Values estimated by a neural network for known or invented materials (not calculations).

crystal & symmetry & case & functional & result \\
\hline
Ta2NiV2O8 & C2/m & (311) surface plane & ML-r²SCAN & IP 4.12 eV \\
Cu(111)/rock salt-structured MgO(001) & - & - & ML-r2SCAN+rVV10 with HSE06 band edges & electron Schottky barrier 3.74 eV \\